an ML model of a dielectric-dependent hybrid+SOC gives BaTiO3/Sr0.5Ca0.5HfO3 on PbHfO3(001) (remark: this method failed a lab check) a band offset CBM(Sr0.5Ca0.5HfO3) − CBM(BaTiO3) of 2.52 eV.